Estimates, from a fitted model

Columns: ML-estimated optical dielectric constant; ML-estimated bandgap [electron volts]
Nd<sub>0.94</sub>Pr<sub>0.06</sub>GaO<sub>3</sub>: 4.25, 4.72
BaIn<sub>2</sub>B<sub>2</sub>O<sub>7</sub>: 3.26, 3.86
BiBSO<sub>2</sub>: 5.4, 2.30
Eu<sub>2</sub>Ge<sub>5</sub>N<sub>8</sub>: 5.3, 2.15
CaSiP<sub>2</sub> (I-42d): 8.4, 2.08
Al<sub>0.84</sub>In<sub>0.16</sub>N: 4.45, 4.49
AlTlS<sub>2</sub>: 6.0, 2.74
CrCl<sub>6</sub>: 4.53, 1.62
PtC<sub>2</sub>: 10.4, 1.33
K<sub>3</sub>BrF<sub>6</sub>: 2.02, 4.04
Ga<sub>0.92</sub>In<sub>0.08</sub>As: 11.1, 1.29
CaPr<sub>3</sub>Cd<sub>2</sub>As<sub>5</sub>: 12.6, 0.67
La2PdNiO6: 5.9, 1.22
Mg<sub>0.94</sub>Hg<sub>0.06</sub>As<sub>2</sub> (I4<sub>1</sub>22): 9.4, 1.48
SrMg<sub>2</sub>V<sub>2</sub>F<sub>16</sub>: 2.12, 4.01
Fe4V2Se9: 13.0, 0.40